Machine-learning estimates, not calculations

[ML-predicted HSE06] silicon, Bi on the Si sublattice directly beside Al at a site normally held by Si: pair binding energy (Al_Si(-1) + Bi_Si(+1) → Al_Si–Bi_Si(0)) = 0.67 eV
[estimated HSE06] A-type La2O3, Ge replacing a La atom paired with an In atom occupying a La site: binding energy (positive if they attract) (Ge_La(+1) + In_La(0) → Ge_La–In_La(+1)) = 0.32 eV
[estimated r2SCAN] germanium, W_Ge + V_Ge complex in the 0 charge state: migration barrier = 1.86 eV
[estimated HSE06] bixbyite Y2O3, Cd on Y's site next to Si on Y's site (remark: shallow levels aren't counted): transition level below conduction band (+3/+2) = 5.5 eV
[ML-predicted r2SCAN] CdTe (F-43m), migration of interstitial bismuth, zinc-blende, charge +2: migration enthalpy = 1.14 eV
[surrogate HSE06] AlAs (F-43m), Cu_Al-V_Al pair in charge state -5, zinc-blende: migration enthalpy = 1.77 eV
[ML-HSE06] quartz (SiO2) (P3221), one H atom in an interstitial position as a nearest neighbour of substitutional Y on the Si site: binding energy (positive if they attract) (between neutral defects) = 5.91 eV
[ML-predicted HSE06] β-Ga2O3 (C2/m), nearest-neighbor pair of a H interstitial and Mo at a Ga site: charge-neutral pair binding energy = 0.1 eV
[ML-predicted HSE06] quartz-type GeO2, Zr on the Ge sublattice in the first coordination shell of one Si atom in place of a host Ge atom: stabilization energy of the pair in Si_Ge(0) + Zr_Ge(0) → Si_Ge–Zr_Ge(0) = 0.06 eV
[surrogate HSE06] monoclinic ZrO2, extra Mn atom between lattice sites with the Ga_O substitutional defect as its nearest neighbour: equilibrium binding energy at mid-gap = 0.67 eV
[estimated HSE06] zinc-blende GaAs (F-43m), Sc_Ga-O_i pair: pair binding energy for a Fermi level at the valence band's top = 0.35 eV
[ML-HSE06] 3C-SiC, Sc substituting for C and the C vacancy side by side: binding energy, neutral complex from neutral partners = 2.84 eV
[surrogate HSE06] wurtzite AlN (P63mc), O-on-N substitution immediately neighbouring the O interstitial: binding energy of the +1 complex = 0.45 eV
[surrogate HSE06] InGaZnO4 (P2/m), Lu on In's site next to Re on In's site, an ordered alloy: complex binding energy, Lu_In(0) + Re_In(+1) → Lu_In–Re_In(+1) = 0.14 eV
[surrogate HSE06] wurtzite GaN (P63mc), complex of a single K interstitial and a single Ta atom replacing Ga at nearest-neighbour separation (remark: shallow levels aren't counted): transition level below conduction band (+2/+1) = 0.77 eV
[surrogate HSE06] wurtzite beryllium monoxide (P6_3mc), defect pair of a vanadium interstitial and beryllium-site hafnium (remark: shallow levels aren't counted): transition level above valence band (+2/+1) = 5.39 eV